Estimated by a model fitted to DFT

[ML-r2SCAN+rVV10] TaO2(100) on Bi(01-12): interface separation energy = 0.37 J/m²
[ML-r2SCAN+rVV10] NiF2(100) on CaAl4O7(100): interface separation energy = 0.82 J/m²
[ML-r2SCAN+rVV10] CoPt(100) on Pt3Si(10-1): interface separation energy = 3.69 J/m²
[ML-r2SCAN+rVV10] YOF(0001) on MgSb2O6(001): interface separation energy = 1 J/m²
[ML-r2SCAN+rVV10] GaAs(110) on BaSnO3(100): interface separation energy = 1.03 J/m²
[ML-r2SCAN+rVV10] Fm-3m Al(100) on P6422 TaSi2(0001): interface separation energy = 2.96 J/m²
[ML-r2SCAN+rVV10] Cu(001) on Mg-ended KMgF3(001) (cubic perovskite structure) (remark: this method failed a lab check: a work of adhesion's change between two substrates): work of interfacial separation per unit area = 0.5 J/m²
[ML-r2SCAN+rVV10] ScAl3(111) on hexagonal Si3N4(10-10) (remark: this method failed a lab check: work of separation): interface separation energy = 2.39 J/m²